These notes report only estimates from a machine-learned model of what the named methods would give, not calculations or measurements. Some random noise has been added.

The value we adopt for the surrogate HSE06 binding energy (positive if they attract) (between neutral defects) of Cl on Se's site next to interstitial Cr in zinc-blende ZnSe (F-43m) is about 0.8 eV.
Evaluating the binding energy (positive if they attract) (between neutral defects) for interstitial sodium next to interstitial scandium in zinc blende gallium phosphide (F$\bar{4}$3m, no. 216) with surrogate HSE06 gives 0.4 eV.
Result for one Li atom adsorbed on the sheet adjacent to one H atom in place of a host Se atom in single-layer MoSe$_2$, surrogate HSE06 level, binding energy (energy released when two neutral defects form a neutral pair): 1.9 eV.
If you need the binding energy (positive if they attract) (between neutral defects) for the Sc_i-C_i complex in cubic GaAs, surrogate HSE06 gives 2.11 eV.
